RbSiOF3 (P21/c) by ML-r2SCAN+rVV10 → estimated band gap 6.91 eV
Fd-3m Gd2Ti2O7(110) on Immm RbO(011) by ML-r2SCAN+rVV10 (remark: this method failed a lab check) → work of separation 0.70 J/m²
RbPaI6 (C2/m) by ML-r2SCAN+rVV10 → mean electron mass 14.9 electron masses
β-Al1.5In0.25Ga0.25O3/β-Al0.5In0.5GaO3 on β-Al1.25Ga0.75O3(001) by an ML model of a dielectric-dependent hybrid with spin–orbit coupling (remark: this method failed a lab check) → electron barrier from the first layer into the second -1.01 eV
Ba2NpZnIn2Se8 (P1) by ML-r2SCAN+rVV10 → mean electron mass 11.0 electron masses
Bi3Lu on amorphous ZrO2 by ML-DFT (r2SCAN) (remark: a learned potential made the glass; this method failed a lab check) → effective work function 3.76 eV
Ca4PdLaAu2 (R-3m) by ML-DFT (r2SCAN) → energy of formation -0.61 eV per atom
Fm-3m ZrO2(111) on Fm-3m K2Te(111) by ML-r2SCAN+rVV10 with HSE06 band edges → valence offset (film less substrate) -3.25 eV
CaSiN2 (P4/m) by ML-DFT (r2SCAN) → shear modulus 65 GPa
HgGa2Te4 (P212121) by ML-r2SCAN+rVV10 (remark: without LO-TO splitting) → top optical phonon 224 cm⁻¹
Fe3Al (111)/AlN (0001)B stack, fit 3 by ML-r2SCAN+rVV10 with HSE06 band edges (remark: this method failed a lab check) → electron barrier 2.35 eV
Ca2RaH6 (P-3m1) by ML-DFT (r2SCAN) → mean electron mass 0.51 electron masses